Estimates, from a fitted model

Columns: ML-estimated a-axis length [Å]; ML-estimated Debye temperature [K]; ML-estimated formation energy [eV per atom]
NiFe2Sn (space group Fm-3m) | 6.098 311 -0.09
C$_6$H$_4$Cl$_5$Mo$_{1.5}$La$_{0.5}$Se$_4$ (space group R-3, rhombohedral) | 15.08 169 -0.32
ZnCuDyP$_2$ (space group P-3m1, trigonal) | 3.980 346 -0.9
TiFeBi0.92Nd0.08PbO6 (space group P4mm) | 3.833 321 -2.0
Sn$_4$Ti$_3$Gd$_2$ (space group P4$_1$2$_1$2, tetragonal) | 7.45 279 -0.62
MgP$_2$ (space group P4$_1$2$_1$2, tetragonal) | 5.954 406 -0.53
Yb$_2$Ca$_9$Si$_6$O$_{24}$ (space group R-3, rhombohedral) | 10.08 538 -3.5
TaGePd$_2$ (space group Fm-3m, cubic) | 6.48 178 -0.46
AlIr$_{0.6}$Rh$_{0.4}$ (space group Pm-3m, cubic) | 3.173 430 -1.0
InAsCuO (space group P4/nmm) | 3.812 226 -0.74
NaTmF4 (space group I41/a) | 5.596 354 -4.0
Nb$_{10.2}$Ni$_{2.8}$ (space group R-3m, rhombohedral) | 5.373 337 -0.09
Fe$_4$GaNd (space group P6/mmm, hexagonal) | 5.742 334 -0.18
AgGeLa3Se7 (space group #173) | 10.56 226 -1.6
LaGaPd (space group P-62m) | 7.40 204 -0.9
Zr$_9$CMo$_4$ (space group P6$_3$/mmc, hexagonal) | 8.19 257 -0.26
MgEr$_{1.99}$Tb$_{0.01}$Se$_4$ (space group Fd-3m, cubic) | 11.66 217 -1.9
Li$_9$N$_{0.61}$S$_{3.39}$ (space group Pm-3m, cubic) | 5.876 582 -1.3
BaCu$_{5.73}$Ag$_{0.27}$P$_2$ (space group P4/mmm, tetragonal) | 4.711 283 -0.34
Cu$_3$NaSbO$_6$ (space group R-3c, rhombohedral) | 8.05 429 -1.3
Sm4HgPd (space group F-43m) | 12.89 169 -0.52
Cs2Zn2W3O12 (space group P213) | 10.15 241 -2.2
CaNiPF (space group P4/nmm) | 3.805 387 -2.1
Sr3AsCl3 (space group Pm-3m) | 5.872 264 -2.3